A fitted model's guesses for real and hypothetical materials (not calculations).

When hexagonal K3Nb3Si2O13 (space group P-62c) is calculated with ML-DFT-HSE06, the predicted VBM–CBM gap is 3.93 eV.

We ran ML-DFT-HSE06 on rhombohedral Ra4MgHf5O15 (space group R-3m) and found that its predicted VBM–CBM gap is 5.33 eV.

We ran ML-GW (G0W0@HSE06) on triclinic C7H12NO5P (space group P-1) and found that its predicted VBM–CBM gap is 7.07 eV.

We ran ML-DFT-HSE06 on monoclinic Cu2AlBTe4 (space group P21) and found that its predicted VBM–CBM gap is 1.76 eV.

We ran ML-DD-RSH-CAM with spin-orbit coupling on hexagonal BaMg7P16O48 (space group P-62m) and found that its predicted VBM–CBM gap is 10.27 eV.

We ran ML-DFT-HSE06 on tetragonal Cu2YGaS4 (space group I-42m) and found that its predicted VBM–CBM gap is 2.30 eV.

When tetragonal La2CrCuC2Se2 (space group P-4m2) is calculated with ML-DFT-HSE06, the predicted VBM–CBM gap is 0.00 eV.

We ran ML-DFT-HSE06 on NaZn2AlTe4 (space group I-4) and found that its predicted VBM–CBM gap is 2.34 eV.